Estimated by a model fitted to DFT

With ML-r2SCAN+rVV10, we obtain for a film of YScO₃(110) [Pnma] on GdScO₃(110) [Pnma] a work of separation of 4 J/m².
Calculations on P-4m2 HgCdTe2(100) [zincblende (110)] on P-4m2 Si3Ge(112) [diamond structure (110)] with ML-r2SCAN+rVV10 yield a work of separation of 1.3 J/m².
With ML-r2SCAN+rVV10, we obtain for a film of NaErS₂(0001) [R-3m] on Si₃N₄(0001) [P6₃/m] a work of separation of 1.3 J/m².
Calculations on a film of Pd₃Sn(110) [Pm-3m] on NiSi(001) [Pnma] with ML-r2SCAN+rVV10 yield a work of separation of 3.6 J/m².
Calculations on a film of YCo₅(0001) [P6/mmm] on ZrIr₃(111) [Pm-3m] with ML-r2SCAN+rVV10 yield a work of separation of 4.6 J/m².
Calculations on a film of NbIr(100) [P4/mmm] on Cu₃Al(021) [Pmmn] with ML-r2SCAN+rVV10 yield a work of separation of 4.1 J/m².
Calculations on a film of TbHg(100) [Pm-3m] on Si(100) [Fd-3m] with ML-r2SCAN+rVV10 (remark: this method failed a lab check: work of separation) yield a work of separation of 3.2 J/m².
With ML-r2SCAN+rVV10, we obtain for a film of Sb(01-15) [R-3m] on LaGa₂(0001) [P6/mmm] a work of separation of 1.9 J/m².
With ML-r2SCAN+rVV10, we obtain for a film of AlB₂(10-11) [P6/mmm] on Li(100) [Im-3m] a work of separation of 1.9 J/m².
With ML-r2SCAN+rVV10, we obtain for a film of Mo₅Si₃(100) [I4/mcm] on LaSe(100) [Fm-3m] a work of separation of 2.3 J/m².
Calculations on a film of SrO₂(001) [I4/mmm] on AlAs(100) [F-43m] with ML-r2SCAN+rVV10 yield a work of separation of 1.4 J/m².
With ML-r2SCAN+rVV10, we obtain for a film of Zr₅Ge₃(0001) [P6₃/mcm] on Ba₂PCl(0001) [R-3m] (remark: this method failed a lab check: work of separation) a work of separation of 1 J/m².